Estimated by a model fitted to DFT

| Compound | Symmetry | Case | Method | Remark | Result |
|---|---|---|---|---|---|
| monoclinic HfO2 | P2_1/c, no. 14 | Si replacing Hf paired with Br replacing O | estimated HSE | - | binding energy of the complex (Br_{O}^{+} + Si_{Hf}^{0} -> (Br_{O}–Si_{Hf})^{+}, energy cost of separating the pair) 1.6 eV |
| wurtzite AlN | P63mc | W on Al's site next to interstitial vanadium (V, which isn't a vacancy) | estimated HSE | - | binding energy of the complex (W_{Al}^{2+} + vanadium_{i}^{2+} -> (W_{Al}–vanadium_{i})^{4+}, energy cost of separating the pair) -1.23 eV |
| monoclinic ZrO2 | - | Y replacing Zr paired with Mo replacing Zr | estimated HSE | - | binding energy of the complex (Fermi energy at mid-gap, energy cost of separating the pair) 0.55 eV |
| alpha-quartz SiO2 | P3221 | B on Si's site next to interstitial O | ML-HSE | shallow levels aren't counted | (0/+) CTL above the VBM 1.23 eV |
| alpha-Al2O3 | R-3c, no. 167 | vanadium interstitial defect paired with Mg replacing Al | ML-predicted HSE | - | binding energy of the complex (neutral defects, energy cost of separating the pair) 6.3 eV |